Estimates for ideal, clean interfaces

[ML-r2SCAN+rVV10] cubic NiAl(110) deposited on trigonal CaMg2As2(10-11) (remark: this method failed a lab check: work of separation): work of separation W_sep = 1.02 J m-2
[ML-r2SCAN+rVV10] Fd-3m NdPt2(110) on P21/c SrNb2O6(010) (remark: this method failed a lab check: work of separation): work of separation W_sep = 1.6 J m-2
[ML-r2SCAN+rVV10] rhombohedral Ti5Al2C3(0001) deposited on orthorhombic CaAg(001): work of separation W_sep = 2.2 J m-2
[ML-r2SCAN+rVV10] P4/mmm FeNi(001) on Pm-3m TbZn(110): work of separation W_sep = 3.18 J m-2
[ML-r2SCAN+rVV10] cubic YPd3(111) deposited on cubic SrTl(100): work of separation W_sep = 2.06 J m-2
[ML-r2SCAN+rVV10] tetragonal Ti5Se4(100) deposited on cubic SiGe(110) (remark: this method failed a lab check: work of separation): work of separation W_sep = 1.2 J m-2
[ML-r2SCAN+rVV10] rutile IrO2(100) deposited on delafossite PtCoO2(01-12): work of separation W_sep = 1.99 J m-2
[ML-r2SCAN+rVV10] cubic TiN(100) deposited on tetragonal Ba2CaWO6(001) (remark: this method failed a lab check: work of separation): work of separation W_sep = 2.2 J m-2
[ML-r2SCAN+rVV10] cubic Mo3Si(110) deposited on orthorhombic Nb3B4(001): work of separation W_sep = 4.61 J m-2
[ML-r2SCAN+rVV10] bcc Nb(110) deposited on hexagonal Co(0001): work of separation W_sep = 4.74 J m-2
[ML-r2SCAN+rVV10] tetragonal MnPd(110) deposited on monoclinic Ga2Se3(010) (remark: this method failed a lab check: work of separation): work of separation W_sep = 1.37 J m-2
[ML-r2SCAN+rVV10] cubic LaZn(110) deposited on C15 NdPt2(110): work of separation W_sep = 2.97 J m-2
[ML-r2SCAN+rVV10] R-3m Y2C(0001) on F-43m YPtSb(110) (remark: this method failed a lab check: work of separation): work of separation W_sep = 2.28 J m-2
[ML-r2SCAN+rVV10] cubic Cu3TaSe4(110) deposited on TiO2(112) (I41/amd): work of separation W_sep = 0.39 J m-2
[ML-r2SCAN+rVV10] hexagonal Nb2AlC(0001) deposited on rhombohedral Y2C(0001): work of separation W_sep = 3.07 J m-2
[ML-r2SCAN+rVV10] cubic TbHg(111) deposited on α2-Ti3Al(0001): work of separation W_sep = 2.84 J m-2
[ML-r2SCAN+rVV10] β-W(100) deposited on fcc Al(100): work of separation W_sep = 4.42 J m-2
[ML-r2SCAN+rVV10] Sb(0001)/MoB2(01−12) (remark: this method has passed no lab check, and failed one on pairs that react): work of separation W_sep = 1.38 J m-2
[ML-r2SCAN+rVV10] cubic Xe(110) deposited on rhombohedral CsICl2(01-12): work of separation W_sep = 0.11 J m-2
[ML-r2SCAN+rVV10] Fddd TiSi2(111) on I4/mmm In(101): work of separation W_sep = 1.23 J m-2
[ML-r2SCAN+rVV10] I4/mmm WSi2(101) on Fm-3m Pb(100): work of separation W_sep = 1.47 J m-2
[ML-r2SCAN+rVV10] hexagonal Be(0001) deposited on tetragonal Sn(101): work of separation W_sep = 1.39 J m-2
[ML-r2SCAN+rVV10] rhombohedral PdCoO2(01-12) deposited on C49 ZrSi2(021): work of separation W_sep = 2.39 J m-2
[ML-r2SCAN+rVV10] tetragonal CuGaTe2(110) deposited on zinc-blende ZnTe(110): work of separation W_sep = 0.92 J m-2